Neural-network predictions (not simulated directly)

crystal & space group & method & highest polar longitudinal frequency [cm-1] \\
\hline
monoclinic SrSi2O5 & C2/c & ML-r2SCAN & 1149 \\
triclinic Nd3ONS2 & P1 & ML-r2SCAN & 589 \\
monoclinic CsBNb2O7 & P2/c & ML-r2SCAN+U and HSE06 & 1281 \\
tetragonal ordered Sr2CuW0.5Mo0.5O6 & P4/m & ML-r2SCAN+U and HSE06 & 829 \\
cubic LiBr & Fm-3m & ML-r2SCAN+rVV10 and r2SCAN & 330 \\
monoclinic BiCrLaO6 & Cc & ML-r2SCAN+U and HSE06 & 851 \\
monoclinic MoCrLaCaS6 & Pc & ML-r2SCAN+U and HSE06 & 404 \\
monoclinic ordered In0.5Ga0.5SbSe3 & Cc & ML-r2SCAN and r2SCAN+rVV10 & 271 \\
β-K2SO4-type MoRb2O4 & - & ML-r2SCAN & 912 \\
tetragonal SnGa4Te9 & P4 & ML-r2SCAN and r2SCAN+rVV10 & 236 \\
monoclinic Cr4Gd2O15 & Cm & ML-r2SCAN and HSE06 & 1108 \\
monoclinic ordered Sr0.25Ca0.75MgCuF6 & C2/m & ML-r2SCAN+U and HSE06 & 615 \\